# Machine-learning estimates for materials that may not exist (not first-principles results)

With ML-r2SCAN, we obtain for monoclinic Sr4Cu10Si7Ni22Pt2 (C2/m) a mean ε2 over 800–2500 nm (interband only, no Drude term) of 44.2.
With ML-r2SCAN+U, we obtain for trigonal Nb2Mn4O9 (P-3c1) an energy advantage of parallel spin alignment over the best alternative arrangement of -46 meV per magnetic atom.